ML-DFT-r2SCAN predicts that Mg4Au5Ga (P4/mmm, No. 123) has a reflectance at 550 nm of 85 %.

ML-DFT-r2SCAN gives Mg4GaPd15 (P4/mmm, No. 123) a reflectance at 550 nm of 61 %.

ML-DFT-r2SCAN predicts that ScTa5Al6 (Immm, No. 71) has a reflectance at 550 nm of 51 %.

ML-DFT-r2SCAN predicts that Ru6FePd (C2/m, No. 12) has a reflectance at 550 nm of 74 %.

ML-DFT-r2SCAN gives SrMoPdSn2 (I-4m2) a reflectance at 550 nm of 46 %.

ML-DFT-r2SCAN predicts that Pd2AuGe (Fm-3m, No. 225) has a reflectance at 550 nm of 50 %.

ML-DFT-r2SCAN predicts that Nb2Cr6Mo3 (C2/m, No. 12) has a reflectance at 550 nm of 60 %.

ML-DFT-r2SCAN gives RaTi5Zn3SiPt2 (P3m1, No. 156) a reflectance at 550 nm of 53 %.

ML-DFT-r2SCAN gives Dy5Ta3Ga6Sn24 (I-43m, No. 217) a reflectance at 550 nm of 63 %.

ML-DFT-r2SCAN predicts that Ta6CrRu5 (Cmmm, No. 65) has a reflectance at 550 nm of 55 %.

ML-DFT-r2SCAN gives Ba2Sn4In3Mg (P-4m2, No. 115) a reflectance at 550 nm of 58 %.

ML-DFT-r2SCAN predicts that Ti4InPd7Au6 (Cm, No. 8) has a reflectance at 550 nm of 55 %.

ML-DFT-r2SCAN gives Sr2ScNiIn6 (P-3m1, No. 164) a reflectance at 550 nm of 56 %.

ML-DFT-r2SCAN predicts that Sn4Bi3Pt3Pb2O18 (Cm, No. 8) has a reflectance at 550 nm of 22 %.

ML-DFT-r2SCAN predicts that Pd8AlSi3 (Pm-3m, No. 221) has a reflectance at 550 nm of 57 %.

ML-DFT-r2SCAN gives BaLa2In (P4/mmm, No. 123) a reflectance at 550 nm of 58 %.